Estimates, from a fitted model

For each compound: ML-estimated Debye temperature [kelvins]; ML-estimated volume per atom [Å³ per atom]; ML-estimated highest Γ-point phonon frequency [cm⁻¹]; ML-estimated point of fusion [K]; ML-estimated Young's modulus [GPa]
Mo<sub>0.13</sub>Ta<sub>0.87</sub>S<sub>2</sub> 259, 19.24, 425, 1559, 88
GeCo<sub>0.14</sub>Fe<sub>0.86</sub> 407, 13.38, 315, 1202, 187
GaSr<sub>3</sub>Sb<sub>3</sub>O<sub>12</sub> 437, 13.24, 823, 1750, 158
ZrPbHg 203, 22.6, 166, 1291, 104
AgMnP (Pnma, no. 62) 291, 16.08, 324, 1220, 105
V<sub>0.1</sub>Ru<sub>0.9</sub> (Im-3m, no. 229) 486, 13.65, 261, 2184, 423
Ba4Rh3O10 305, 15.07, 678, 1594, 104
ZnCaBaP<sub>2</sub> (Cmc2<sub>1</sub>, no. 36) 313, 25.0, 301, 1540, 79